According to ML-r²SCAN, Sr4MgAu2O8 [I4/mmm, no. 139] has a hydrostatic pressure coefficient of the energy gap of 3 meV/GPa.